Estimated by a model fitted to DFT

estimated r²SCAN+rVV10 run on I4/mmm In(101) on P63/mmc WB2(10-12) finished: interfacial work of separation = 2.07 J m⁻²
estimated r²SCAN+rVV10 run on Fm-3m Rb2Te(111) on P63/mmc LiO(0001) finished: interfacial work of separation = 0.98 J m⁻²
estimated r²SCAN+rVV10 run on cubic strontium fluoride (110) covered by tetragonal germanium dioxide (110) finished: interfacial work of separation = 0.66 J m⁻²
estimated r²SCAN+rVV10 run on Pmmn Cu3Al(100) on Pm-3m CoGa(110) finished: interfacial work of separation = 3.36 J m⁻²
estimated r²SCAN+rVV10 run on orthorhombic SrCaGe(001) covered by cubic SrPd2(111) (remark: this method failed a lab check: work of separation) finished: interfacial work of separation = 1.61 J m⁻²
estimated r²SCAN+rVV10 run on Cmcm HfGe2(010) on P63/mmc Ta4AlC3(0001) finished: interfacial work of separation = 4.32 J m⁻²
estimated r²SCAN+rVV10 run on Cmcm CrB(010) on Pnnm OsP2(010) (remark: this method failed a lab check: work of separation) finished: interfacial work of separation = 3.8 J m⁻²
estimated r²SCAN+rVV10 run on hexagonal Zr5Al3C(0001) covered by cubic ScPt(111) finished: interfacial work of separation = 4.08 J m⁻²
estimated r²SCAN+rVV10 run on rhombohedral HgIn(10-14) covered by cubic HoRh(111) finished: interfacial work of separation = 2.57 J m⁻²
estimated r²SCAN+rVV10 run on diniobium carbide (0001) covered by nickel(111) (remark: this method has passed no lab check, and failed one on pairs that react) finished: interfacial work of separation = 5.29 J m⁻²
estimated r²SCAN+rVV10 run on cubic Ir3Ge7(110) covered by cubic YbHg(111) finished: interfacial work of separation = 2.2 J m⁻²
estimated r²SCAN+rVV10 run on P63/mmc V2AlC(0001) on Pm-3m NbO(100) finished: interfacial work of separation = 4.36 J m⁻²